Properties predicted by machine learning

At the ML-r²SCAN level, Ca2Mg3In (R-3m) shows an absorption of a small sphere in water (400 to 700 nm) of 28.1 μm²/μm³.
At the ML-r²SCAN level, Sc3P2S (P-3m1) shows an absorption of a small sphere in water (400 to 700 nm) of 11.3 μm²/μm³.
According to ML-r²SCAN, BaAg4Sb2 (R-3m) has an absorption of a small sphere in water (400 to 700 nm) of 12.6 μm²/μm³.
At the ML-r²SCAN level, Ba3Yb2Zn2Cd2Cu17 (Immm) shows an absorption of a small sphere in water (400 to 700 nm) of 24.4 μm²/μm³.
According to ML-r²SCAN, ordered Ca2.5Sr2.5Mg (C2/m) has an absorption of a small sphere in water (400 to 700 nm) of 65.0 μm²/μm³.
According to ML-r²SCAN, Zn3Ga9C4 (P-6m2) has an absorption of a small sphere in water (400 to 700 nm) of 11.3 μm²/μm³.
According to ML-r²SCAN, Ga3FeZn2 (Cmmm) has an absorption of a small sphere in water (400 to 700 nm) of 8.05 μm²/μm³.
At the ML-r²SCAN level, CaAu3Sb2 (C2/m) shows an absorption of a small sphere in water (400 to 700 nm) of 13.2 μm²/μm³.